formula	space group	system	theory	remark	result
Lu3Si5 deposited on InAs(110)	-	-	ML-DFT (r2SCAN)	-	interfacial energy per unit area (γ_int) 0.06 J m-2
Ti6Zn7CdCo4Ni8O32	P21/m	at 300 K	ML-r2SCAN+U	-	lattice thermal conductivity without isotope scattering 7.7 W m⁻¹ K⁻¹
Bi4C3S2	P-3m1	-	ML-r2SCAN+D4	-	estimated bandgap 0.00 eV
Al0.9375Ga0.0625As/In0.25Al0.75As0.25P0.75 heterostructure, coherently strained to (110)-oriented GaAs	-	-	ML-HSE06 with spin–orbit coupling	this method failed a lab check	valence band offset ΔEv (positive if lower in In0.25Al0.75As0.25P0.75) 0.21 eV